Machine-learning estimates, not calculations

- HfO2 (space group Pca21), vacancy of O next to interstitial Fe: ML-HSE06 binding energy of the complex ((Vac<sub>O</sub>–Fe<sub>i</sub>)<sup>-</sup> from Vac<sub>O</sub><sup>-</sup> + Fe<sub>i</sub><sup>0</sup>, positive if bound) 1.13 eV
- GaN, F<sub>i</sub>-Cl<sub>N</sub>: ML-predicted HSE06 binding energy of the complex ((Cl<sub>N</sub>–F<sub>i</sub>)<sup>+</sup> from Cl<sub>N</sub><sup>2+</sup> + F<sub>i</sub><sup>-</sup>, positive if bound) 1.39 eV
- 4H-SiC (space group P6<sub>3</sub>mc, no. 186), B<sub>C</sub>-Au<sub>Si</sub>: ML-predicted HSE06 binding energy of the complex (neutral pair from neutral constituents, positive if bound) 1.8 eV
- monoclinic ZrO2 (space group P21/c), In on Zr's site next to Ti on Zr's site: surrogate HSE06 binding energy of the complex (neutral pair from neutral constituents, positive if bound) 0.22 eV